Machine-learning estimates, not calculations

## Pt(100) [Fm-3m]/PrHg(110) [Pm-3m] interface
ML-r²SCAN+rVV10 results
W_sep: 4.19 J/m²

## ScCl3(0001) [R-3]/ZrS2(0001) [P-3m1] interface
ML-r²SCAN+rVV10 results
W_sep: 0.24 J/m²

## ZrRu(100) [Pm-3m]/CoPt(101) [P4/mmm] interface
ML-r²SCAN+rVV10 results
W_sep: 4.83 J/m²

## Fm-3m Ni(110) on Immm Nb3B4(001)
ML-r²SCAN+rVV10 results
W_sep: 4.32 J/m²

## ZrSi(001) [Cmcm]/Cu2SiS3(010) [Cc] interface
ML-r²SCAN+rVV10 results
remark: this method failed a lab check: work of separation
W_sep: 1.88 J/m²

## Hf5Te4(110) [I4/m]/MgSe(100) [Fm-3m] interface
ML-r²SCAN+rVV10 results
remark: this method failed a lab check: work of separation
W_sep: 0.76 J/m²

## TaRu(101) [P4/mmm]/Ba3SnO(111) [Pm-3m] interface
ML-r²SCAN+rVV10 results
W_sep: 2.26 J/m²

## Pt(100) [Fm-3m]/Hf5Si3(0001) [P6_3/mcm] interface
ML-r²SCAN+rVV10 results
W_sep: 6.52 J/m²

## TiAl(101)/rock salt-type ZrC(001)
ML-r²SCAN+rVV10 results
remark: this method has passed no lab check, and failed one on pairs that react
W_sep: 2.51 J/m²

## Fe(100) [Im-3m]/PtCoO2(01-12) [R-3m] interface
ML-r²SCAN+rVV10 results
W_sep: 3.23 J/m²

## Ni(001) on TaN(10−11) (ε-TaN structure)
ML-r²SCAN+rVV10 results
remark: this method has passed no lab check, and failed one on pairs that react
W_sep: 3.81 J/m²

## Ti2N(110) [P4_2/mnm]/MoSi2(101) [I4/mmm] interface
ML-r²SCAN+rVV10 results
W_sep: 4.56 J/m²

## PtSn2(111) [Fm-3m]/LaRh2(111) [Fd-3m] interface
ML-r²SCAN+rVV10 results
W_sep: 2.18 J/m²

## NdGa2(10-11) [P6/mmm]/SrZrO3(001) [Pnma] interface
ML-r²SCAN+rVV10 results
remark: this method failed a lab check: work of separation
W_sep: 1.62 J/m²

## RhTe(10-11) [P6_3/mmc]/NiS(02-21) [R3m] interface
ML-r²SCAN+rVV10 results
W_sep: 1.56 J/m²

## RuAs2(010) [Pnnm]/K3Sb(0001) [P6_3/mmc] interface
ML-r²SCAN+rVV10 results
W_sep: 0.69 J/m²

## As2S3(010) [P2_1/c]/BaMg2Sb2(0001) [P-3m1] interface
ML-r²SCAN+rVV10 results
W_sep: 0.55 J/m²

## Nb2B3(010) [Cmcm]/Nb2Se(100) [C2/m] interface
ML-r²SCAN+rVV10 results
W_sep: 3.2 J/m²

## CuAl(001) [C2/m]/Li2Te(111) [Fm-3m] interface
ML-r²SCAN+rVV10 results
remark: this method failed a lab check: work of separation
W_sep: 1.03 J/m²

## Cu(100) [Fm-3m]/VIr3(100) [Pm-3m] interface
ML-r²SCAN+rVV10 results
W_sep: 4.27 J/m²

## P-3m1 La2O3(01-11) on F-43m GaAs(111)B
ML-r²SCAN+rVV10 results
W_sep: 0.9 J/m²

## ScSb(100) [Fm-3m]/Li(110) [Im-3m] interface
ML-r²SCAN+rVV10 results
W_sep: 1.47 J/m²

## Cmc21 Bi2GeO5(100) on I-42m Cu2ZnGeSe4(001)
ML-r²SCAN+rVV10 results
W_sep: 0.61 J/m²

## MoSi2(001) [I4/mmm]/CoSi(100) [P2_13] interface
ML-r²SCAN+rVV10 results
W_sep: 3.93 J/m²